These calculated values have been blurred a little, so none is exact.

We report the approximate hybrid DFT (HSE06) E_b (neutral pair from neutral constituents, positive if bound) for S on P's site next to interstitial H in zinc-blende GaP (F-43m) as 1.7 eV.
In the case of the Mo(111)/monolayer GaSe contact, the unrelaxed work of separation W_sep from approximate r2SCAN+rVV10 is 1.75 J m-2.
Within approximate hybrid DFT (HSE06), the E_b (neutral pair from neutral constituents, positive if bound) for the Zr_Hf–Vac_O pair in polar orthorhombic HfO2 (Pca21) comes to about 0.03 eV.
Checked the approximate DFT (r2SCAN) shift of the VBO and CBO (In0.5Ga0.5As − InP) for As- or P-site N at the In0.5Ga0.5As-on-InP(001) interface (1.43×10¹⁴ per cm²) and got -0.01 eV.
Next is Si on N's site next to interstitial O in β-Si3N4 (P63/m) (remark: Si_N–O_i(+3) can rearrange into a lower defect; the host may rearrange around Si_N–O_i(+3); Si_N–O_i(+1) can rearrange into a lower defect; the host may rearrange around Si_N–O_i(+1); Si_N–O_i can rearrange into a lower defect), where approximate hybrid DFT (HSE06) puts the (1+/3+) thermodynamic transition level above the valence band edge at 1.23 eV.
For the B_Mg–F_O pair in MgO (remark: B_Mg–F_O can rearrange into a lower defect), approximate PBE0 gives the (1+/2+) thermodynamic transition level above the valence band edge as 5.66 eV.
The approximate r2SCAN (VASP, relaxed) result for the segregation energy with respect to a bulk site of Se for Si in plane 1 (site 1, with 1 Co and 3 Si as neighbours) at a contact of amorphous Co0.50Si0.50 on Si, sample 2 is -1.30 eV.
Evaluating the (2−/0) thermodynamic transition level above the valence band edge for P on Si's site next to Y on Zr's site in ZrSiO4 (I41/amd) with approximate DFT (r2SCAN) gives 4.92 eV.
For the lowest energy found relative to the nearest-neighbour configuration for defects 4.37 Å apart in charge state -2 of the Ge_Al–Vac_Al pair in AlN, approximate DFT (r2SCAN) yields about 0.47 eV.
The E_b (Mn_Ga^{2+} + Zn_Ga^{1-} → (Mn_Ga-Zn_Ga)^{1+}, positive if bound) obtained with approximate DFT (r2SCAN) for the Mn_Ga–Zn_Ga pair in GaN is about 0.71 eV.
